According to ML-r2SCAN, V₆PtZn in Pm3̄ has a formation enthalpy of -0.3 eV atom⁻¹.
At the ML-r2SCAN level, the (11̄0) facet of Ba₂B₈IrOs in P1̄ shows a specific surface energy of 1.1 J m⁻².
At the ML-PBE0 level, C7Re(P2O7)8 in P-1 shows a formation enthalpy of -1.8 eV atom⁻¹.
At the ML-r²SCAN+rVV10 with HSE06 band edges level, the Sb₂Te₃ monolayer/Cu₃Au(111) interface (remark: this method failed a lab check) shows a Schottky barrier height for electrons of -0.3 eV.
At the ML-r²SCAN+U level, Fr₂KMoF₆ in Fm3̄m shows a shear elastic modulus of 16 GPa.
At the ML-r2SCAN level, Ca₂ZnSe₃ in C2/c shows a r2SCAN electronic dielectric constant of 5.8.
According to ML-r²SCAN+rVV10, ThO₂(111) [Fm3̄m] on a LiCl(100) [Fm3̄m] substrate (remark: this method failed a lab check) has an interface separation energy of 0.6 J m⁻².
At the ML-r2SCAN level, the (11-1) surface of K2Y2B2TeO10 in P21/c shows a specific surface energy of 0.8 J m⁻².
At the ML-r2SCAN level, the (101̄4) facet of tetraarsenic trisulfide in R3m shows a specific surface energy of 0.1 J m⁻².
At the ML-r²SCAN+rVV10 level, non-crystalline Sn₀.₃₉In₀.₃₃Hf₀.₁₅Zn₀.₁₃O₁.₇₀₅ (remark: a learned potential made the glass) shows a formation energy per atom (E_form) of -2.1 eV atom⁻¹.
At the ML-r²SCAN+rVV10 with HSE06 band edges level, a LaB₆(111) [Pm3̄m]/TeO₂(101) [P4₁2₁2] Schottky contact (remark: this method failed a lab check) shows a Schottky barrier height for electrons of 1.3 eV.
According to ML-r2SCAN, Sr₂YSnO₆ in P2₁/c has a predicted band gap of 0.0 eV.
According to ML-r2SCAN, Ti₄MnY₃ in I4/mmm has an unscreened plasma frequency of 2.2 eV.
According to ML-r2SCAN, the (001) facet of AgHg₂AlSe₄ in I4̄2m has a specific surface energy of 0.2 J m⁻².
At the ML-r²SCAN+rVV10 level, Ba5SrMgP8 in I4/mmm (at 300 K) shows a κ_lat without phonon-isotope scattering of 1.7 W/(m·K).
According to ML-r2SCAN, crystalline Mn₃Ba/a-Al₂O₃ (remark: a learned potential made the glass) has an unrelaxed work of adhesion of 2.1 J m⁻².
According to ML-r²SCAN+rVV10, the (201) facet of C₄H₈F₄O₂Te in C2/c (from the bulk band edges) has a valence band maximum below the vacuum level of 6.8 eV.
According to ML-r²SCAN with HSE06's shift, non-crystalline Si₀.₄₉Al₀.₂₂B₀.₁₈Zr₀.₁₁O₁.₈ (remark: a learned potential made the glass; this method failed a lab check) has a predicted Tauc optical gap of 5.9 eV.
According to ML-r2SCAN, BaCu₄Se₃ in Cmcm has a predicted band gap of 0.1 eV.
At the ML-HSE06 level, the (010) facet of Li₃CuS₂ in Ibam (from the bulk band edges) shows a valence band maximum below the vacuum level of 4.7 eV.
According to ML-r2SCAN, Mn₂Co₂NiRhSn₂ in P4̄m2 has a shear elastic modulus of 77 GPa.
At the ML-r²SCAN+rVV10 level, Sr₂InTeS₅ in Cmc2₁ shows an unscreened plasma frequency of 2.1 eV.
According to ML-r²SCAN+rVV10, Pd₃Te₂(010) [Cmcm] on a Mo₂B(101) [I4/mcm] substrate (remark: this method failed a lab check) has an interface separation energy of 3.3 J m⁻².
At the ML model of a dielectric-dependent hybrid+SOC level, the NaTaO₃/NaSbO₃ heterojunction on K₀.₅Ag₀.₅Ta₀.₇₅Sb₀.₂₅O₃(001) (remark: this method failed a lab check) shows a valence band offset ΔEv (positive if lower in NaSbO₃) of 0.4 eV.
At the ML-r²SCAN on a learned potential's paths level, migration of the vanadium interstitial in V₃O in Pm3̄n (path: the easiest) shows a barrier height for migration of 0.3 eV.
According to ML-r²SCAN+rVV10, NiAl(110) [Pm3̄m] on a La(111) [Fm3̄m] substrate (remark: this method failed a lab check) has an interface separation energy of 2.6 J m⁻².
According to ML-r2SCAN, an amorphous SiO₂/HfO₂ stack with an oxide layer whose cations are 75% neodymium and 25% gallium (remark: a learned potential made the glass; this method failed a lab check; the HfO2 is largely crystalline) has a Vth shift of -0.46 V.
At the ML model of a dielectric-dependent hybrid+SOC level, KNbO3/AgNbO3 on SrZrO3(001) (remark: this method failed a lab check) shows a valence band offset ΔEv (positive if lower in AgNbO₃) of -0.4 eV.
At the ML-r²SCAN+rVV10 level, CuI(111)B [F4̄3m] on a FeP₂(101) [Pnnm] substrate (remark: this method failed a lab check) shows an interface separation energy of 1.1 J m⁻².
At the ML-r²SCAN+rVV10 level, the (011) surface of Cs2SnTe4 in P-1 shows a specific surface energy of 0.2 J m⁻².
At the ML-r²SCAN+rVV10 level, Nb₃Pt(100) [Pm3̄n] on a SnF₄(001) [I4/mmm] substrate (remark: this method failed a lab check) shows an interface separation energy of 2.5 J m⁻².
At the ML-r2SCAN level, amorphous SiO2/HfO2 with an oxide layer of 75% Gd and 25% Ca (remark: a learned potential made the glass; this method failed a lab check; the HfO2 is largely crystalline) shows a Vth shift of -0.59 V.